Estimates for ideal, clean interfaces

Formula & Theory & Ideal work of separation [J m-2] \\
\hline
Pna2$_1$ BiInO$_3$(100)/F-43m InP(110) interface & ML-estimated r2SCAN+rVV10 & 1.32 \\
Pnma SrCaSi(001)/P-3m1 Hf$_2$N$_2$S(0001) interface & ML-estimated r2SCAN+rVV10 & 1.14 \\
Im-3m W(110)/Pm-3m ScAl$_3$(110) interface & ML-estimated r2SCAN+rVV10 & 3.6 \\
I4/m Nb$_4$N$_5$(100)/R-3m PtCoO$_2$(01-12) interface & ML-estimated r2SCAN+rVV10 & 2.06 \\